Machine-learning estimates, not calculations

formula & functional & remark & work of separation [J/m²] \\
\hline
P4/mmm CuAu (101) on I$\bar{4}$2m V$_{3}$S (101) & estimated r²SCAN+rVV10 & - & 2.78 \\
aluminum (001) on a Sc-ended aluminium diboride-structured scandium diboride (11$\bar{2}$1) substrate & estimated r²SCAN+rVV10 & this method has passed no lab check, and failed one on pairs that react & 2.09 \\